Estimated by a model fitted to DFT

At the ML-estimated r2SCAN level, N in interstitial configuration carrying total charge -1 in GaP (F-43m) (zinc-blende) shows an energy barrier for diffusion (excluding formation) of 1.47 eV.
At the ML-r2SCAN level, Lu(i) in charge state +3 in Y3Al5O12 (garnet) shows a hopping barrier for long-range diffusion of 1.43 eV.
At the ML-predicted r2SCAN level, Te hopping via vacancies in ZnO (P63mc) (wurtzite, on O's site, paired with a vacancy of O, charge 0) shows a migration enthalpy of 2.87 eV.
According to ML-HSE06, interstitial Ni, q = +2 in InP (F-43m) (zinc-blende) has a rate-limiting migration barrier of 0.97 eV.
According to estimated r2SCAN, substitutional Be on the Ti sublattice diffusing with a Ti vacancy [-6] in TiO2 (anatase) has an energy barrier for diffusion (excluding formation) of 1.94 eV.
At the ML-r2SCAN meta-GGA level, C-vacancy-assisted migration of C-site vanadium in diamond-cubic carbon (Fd-3m) (charge state 0) shows a migration barrier of 6.73 eV.
At the surrogate r2SCAN level, K substituting Rh and migrating via a Rh vacancy in Rh (fcc) shows a hopping barrier for long-range diffusion of 2.11 eV.
According to ML-predicted r2SCAN, interstitial As diffusion in SiC (F-43m) (3C, charge -1) has a migration enthalpy of 1.82 eV.